1. cubic CoIn2S4 [No. 227]: ML-DFT-r2SCAN predicted E_g (direct) 1.3 eV